Within ML-r2SCAN+rVV10 with HSE06 band edges, NbN (10-10) (P-6m2) deposited on CaSnO3 (001) (Pnma) (remark: this method failed a lab check) is found to have an n-type Schottky barrier of 0.6 eV.

W (100) (Pm-3n) deposited on Sb2Se3 (100) (Pnma) was studied in ML-r2SCAN+rVV10 with HSE06 band edges (remark: this method failed a lab check), where its n-type Schottky barrier equals 0.7 eV.

I4/mcm V5Si3(110) on Ia-3 Sc2O3(110) was studied in ML-r2SCAN+rVV10 with HSE06 band edges (remark: this method failed a lab check), where its n-type Schottky barrier equals 1.4 eV.

Within ML-r2SCAN+rVV10 with HSE06 band edges, NbP (101) (I41md) deposited on Bi2S3 (100) (Pnma) (remark: this method failed a lab check) is found to have an n-type Schottky barrier of 0.1 eV.

Within ML-r2SCAN+rVV10 with HSE06 band edges, TaRu (101) (P4/mmm) deposited on SrSi6N8 (010) (Imm2) (remark: this method failed a lab check) is found to have an n-type Schottky barrier of 2.1 eV.

NbGe2 (10-10) (P6222) deposited on BaTe3 (100) (P-421m) was studied in ML-r2SCAN+rVV10 with HSE06 band edges (remark: this method failed a lab check), where its n-type Schottky barrier equals 0.7 eV.

Within ML-r2SCAN+rVV10 with HSE06 band edges, Tl (0001) (P63/mmc) deposited on PbS (111) (Fm-3m) (remark: this method failed a lab check) is found to have an n-type Schottky barrier of -0.1 eV.

Er (0001) (P63/mmc) deposited on SrGa4O7 (110) (C2/c) was studied in ML-r2SCAN+rVV10 with HSE06 band edges (remark: this method failed a lab check; 4f levels left out), where its n-type Schottky barrier equals 0.1 eV.

CoPt (001) (P4/mmm) deposited on Bi2Te3 (0001) (R-3m) was studied in ML-r2SCAN+rVV10 with HSE06 band edges (remark: this method failed a lab check), where its n-type Schottky barrier equals -0.7 eV.

Within ML-r2SCAN+rVV10 with HSE06 band edges, Cu (111) (Fm-3m) deposited on Sc2S3 (001) (Fddd) (remark: this method failed a lab check) is found to have an n-type Schottky barrier of 0.2 eV.

ThNi2 (10-11) (P6/mmm) deposited on SrAs (10-10) (P-62m) was studied in ML-r2SCAN+rVV10 with HSE06 band edges (remark: this method failed a lab check), where its n-type Schottky barrier equals -0.1 eV.

FeCo (110) (Pm-3m) deposited on Mg3P2 (110) (Ia-3) was studied in ML-r2SCAN+rVV10 with HSE06 band edges (remark: this method failed a lab check), where its n-type Schottky barrier equals 0.3 eV.